Crystal; Method; Remark; εs
amorphous Ge17Zr18Te65; ML-DFT-r2SCAN; a learned potential made the glass; 23.9
amorphous Mg74La26 oxide; ML-DFT-r2SCAN; a learned potential made the glass; 15.5
amorphous Hf86Al10Zr4 oxynitride with 22% N; ML-DFT-r2SCAN; a learned potential made the glass; 21.1
aluminum indium zinc boron oxide glass (Al₀.₃₄In₀.₃₂Zn₀.₂₄B₀.₁O₁.₃₈); ML-DFT-r2SCAN; a learned potential made the glass; 11.4
amorphous Hf76Ti24 oxide; ML-DFT-r2SCAN; a learned potential made the glass; 21.2
Se-As-Ta glass (35 at.% As and 16 at.% Ta, balance Se); ML-DFT-r2SCAN; a learned potential made the glass; 13.9
amorphous Si37La34Al29 oxide; ML-DFT-r2SCAN; a learned potential made the glass; 11.8
amorphous Fe46Hf26Nb24Ti4 oxide; ML-DFT-r2SCAN; a learned potential made the glass; 19.0
Ti₂₀.₈Ge₁₃.₉O₅₆.₈N₈.₅ glass; ML-DFT-r2SCAN; a learned potential made the glass; 18.0
(Hf₀.₇₄Ti₀.₂₁Zr₀.₀₅)O₂ glass; ML-DFT-r2SCAN; a learned potential made the glass; 21.2
gallium titanium germanium oxide glass (Ga₀.₇Ti₀.₁₈Ge₀.₁₂O₁.₆₅); ML-DFT-r2SCAN; a learned potential made the glass; 12.6
tantalum tellurium lanthanum hafnium oxide glass (Ta₀.₃₁Te₀.₃₁La₀.₃Hf₀.₀₈O₂.₀₀₅); ML-DFT-r2SCAN; a learned potential made the glass; 19.1
niobium silicon gallium oxide glass (Nb₀.₃₉Si₀.₃₅Ga₀.₂₆O₂.₀₆₅); ML-DFT-r2SCAN; a learned potential made the glass; 9.5
amorphous Hf51Al35Mo14 oxide; ML-DFT-r2SCAN; a learned potential made the glass; 15.2
amorphous As9Nb5Ge63Te23; ML-DFT-r2SCAN; a learned potential made the glass; 26.3
Se-Te-Sn-Si glass (37 at.% Te, 19 at.% Sn and 6 at.% Si, balance Se); ML-DFT-r2SCAN; a learned potential made the glass; 21.2
amorphous Mo69Zr22Al9 oxide; ML-DFT-r2SCAN; a learned potential made the glass; 12.6
titanium zirconium lanthanum tungsten oxide glass (Ti₀.₃₇Zr₀.₂₇La₀.₂₅W₀.₁₁O₁.₉₈₅); ML-DFT-r2SCAN; a learned potential made the glass; 23.8
gallium boron silicon oxide glass (Ga₀.₆₁B₀.₂₂Si₀.₁₇O₁.₅₈₅); ML-DFT-r2SCAN; a learned potential made the glass; 7.9
amorphous Si48Sn45Mg7 oxide; ML-DFT-r2SCAN; a learned potential made the glass; 8.3
Si₂₉.₈B₆.₅O₅₂.₂N₁₁.₅ glass; ML-DFT-r2SCAN; a learned potential made the glass; 4.28
(Mg₀.₇₄Zn₀.₂₆)O glass; ML-DFT-r2SCAN; a learned potential made the glass; 10.4
amorphous Ti84Sr16 oxide; ML-DFT-r2SCAN; a learned potential made the glass; 27.2
amorphous As76Zn19Ge5 oxide; ML-DFT-r2SCAN; a learned potential made the glass; 8.9